Learned estimates of DFT results for materials that may not exist

K3Mo2O8 (space group C2/m), (001) surface, from the bulk band edges; ML-DFT (r2SCAN); ionization potential (IP) 5.45 eV
rhombohedral GaAl<sub>2</sub>As<sub>3</sub> (space group No. 155); ML-DFT (r2SCAN); shear elastic modulus 37.7 GPa
Zr2TiNi12Pd3 (space group I4/mmm); ML-DFT (r2SCAN); estimated band gap E<sub>g</sub> 0.00 eV
tetragonal F<sub>5</sub>H<sub>6</sub>N<sub>2</sub>O<sub>2</sub>S (space group No. 119); ML-r2SCAN+rVV10; compression modulus 23.4 GPa
(Ta<sub>2</sub>O<sub>5</sub>)<sub>0.724</sub>(MgO)<sub>0.224</sub>(HfO<sub>2</sub>)<sub>0.052</sub> glass; ML-DFT (r2SCAN) (remark: a learned potential made the glass); ε(0) 18.1
rhombohedral antimony (space group No. 166), Se as a dilute alloying solute; ML-r2SCAN+rVV10; solution enthalpy referenced to the pure solute element -0.07 eV
trigonal Zn<sub>2</sub>Cr<sub>2</sub>Co<sub>3</sub>Sb<sub>4</sub> (space group No. 164); ML-r2SCAN+rVV10; compression modulus 94 GPa
DyW2Si2C(103) surface (space group P4/mmm, no. 123); ML-r2SCAN+rVV10; work function φ 4.26 eV
Cu2MgSiSe2O2 (space group Fmm2); ML-DFT (r2SCAN); static dielectric constant ε<sub>0</sub> 9.8
orthorhombic Mn<sub>6</sub>P<sub>2</sub>Te<sub>3</sub> (space group No. 67); ML-r2SCAN+rVV10 (remark: without LO-TO splitting); highest Γ-point phonon frequency 373 cm-1
glassy Co<sub>64</sub>Ta<sub>22</sub>Zr<sub>14</sub>; ML-DFT (r2SCAN) (remark: a learned potential made the glass); ΔE<sub>form</sub> -0.01 eV per atom
(110)-oriented cubic Sr<sub>6</sub>SbO<sub>8</sub> surface (space group No. 225); ML-DFT (r2SCAN); work function φ 2.48 eV
tetragonal CuCaSF (space group No. 129), antimony on the sulfur site, defect formation energy minimized over growth conditions; ML-r2SCAN with HSE06 band edges (remark: further charges may be stable); defect formation enthalpy with the Fermi energy at midgap 2.47 eV
amorphous SiO2/HfO2 with an oxide layer of 75% Al and 25% Mg; ML-DFT (r2SCAN) (remark: a learned potential made the glass; this method failed a lab check; the HfO2 is largely crystalline); ΔVt 0.013 V
Hf3Ta3N (space group Fd-3m); ML-DFT (r2SCAN); shear elastic modulus 64 GPa
Sr<sub>2</sub>Ta<sub>2</sub>O<sub>7</sub> (010) on top of Te<sub>2</sub>SO<sub>7</sub> (010); ML-r2SCAN+rVV10 with HSE06 band edges; valence band offset of Sr<sub>2</sub>Ta<sub>2</sub>O<sub>7</sub> with respect to Te<sub>2</sub>SO<sub>7</sub> 2.25 eV
YScO3/K0.5Na0.5Ta0.75Nb0.25O3 on NdInO3(001); an ML model of a dielectric-dependent hybrid + SOC (remark: this method failed a lab check); valence band offset of YScO<sub>3</sub> with respect to K<sub>0.5</sub>Na<sub>0.5</sub>Ta<sub>0.75</sub>Nb<sub>0.25</sub>O<sub>3</sub> -0.10 eV
Bi (space group C2/m), dilute Sn solute; ML-r2SCAN+rVV10; solution enthalpy referenced to the pure solute element 0.20 eV
glassy W<sub>84</sub>Fe<sub>11</sub>Mo<sub>5</sub>; ML-DFT (r2SCAN) (remark: a learned potential made the glass); dens. 16.65 g/cm^3
As<sub>30</sub>Sb<sub>11</sub>Se<sub>59</sub> glass; an ML model of a learned potential; dens. 4.49 g/cm^3
orthorhombic HfMgSr<sub>2</sub>S<sub>5</sub> (space group No. 36), vacancy on the sulfur sublattice, defect formation energy minimized over growth conditions; ML-r2SCAN+rVV10 with HSE06 band edges (remark: further charges may be stable); defect formation enthalpy with the Fermi energy at midgap -0.25 eV
cubic BiNaTe<sub>2</sub> (space group No. 227); ML-hybrid DFT (HSE06); estimated band gap E<sub>g</sub> 1.79 eV
Pt(001) on NaTaO3(120) (orthorhombic perovskite structure); ML-r2SCAN+rVV10 with HSE06 band edges; electron injection barrier 1.01 eV
(102)-oriented tetragonal Ag<sub>2</sub>CaGeSe<sub>4</sub> surface (space group No. 121); ML-DFT (r2SCAN); surface energy γ 0.31 J m-2